Surrogate-model predictions for possibly hypothetical materials (not simulated directly).

| Compound | Symmetry | Method | Predicted band gap [eV] |
|---|---|---|---|
| Fe₃NbCa₂ | P6₃/mmc | ML-DFT-r2SCAN | 0.00 |